| crystal | theory | interface spacing [angstrom] |
|---|---|---|
| Ga(010)/Ti-terminated Ti₂AlN(0001) interface | ML-r²SCAN+rVV10 | 2.07 |